{"compound": "Ca9W5N12", "space_group": "P63mc", "method": "ML-r²SCAN", "remark": "without LO-TO splitting", "highest-frequency Γ mode without LO–TO splitting [cm-1]": 879}